Neural-network predictions for real and hypothetical materials.

With ML-r²SCAN, we obtain for TaNi₂Zr (space group Pmmn, No. 59) a mean sound speed of 2.5 km/s.